# A fitted model's guesses for materials that may not exist (not calculations)

1. CaSnPd in R-3: ML-r²SCAN energy of formation -0.80 eV per atom
2. CaGa4O7 in C2: ML-r²SCAN energy of formation -2.30 eV per atom
3. Pd6Ag2Te in Fm-3m: ML-r²SCAN energy of formation -0.15 eV per atom
4. K5NbO5 in Pbcm: ML-r²SCAN energy of formation -2.08 eV per atom
5. ordered Sn0.875Si0.125O2 in Fmmm: ML-r²SCAN energy of formation -1.93 eV per atom
6. Cs4Te3SeS2 in Pm: ML-r2SCAN+rVV10 energy of formation -0.98 eV per atom
7. Zr7GaPb3C6 in Fd-3m: ML-r²SCAN energy of formation -0.68 eV per atom
8. NiNbVO6 in C2/m: ML-r²SCAN energy of formation -2.35 eV per atom